Calculated results with some random noise added

approximate HSE06 predicts that the N–vacancy complex (N<sub>O</sub>–Vac<sub>O</sub>) in monoclinic HfO<sub>2</sub> has a transition level below conduction band (-1/-2) of 0.22 eV.
approximate HSE06 gives Be on Ga's site next to Fe on Ga's site in beta-Ga2O3 in C2/m a transition level above valence band (0/-1) of 1.62 eV.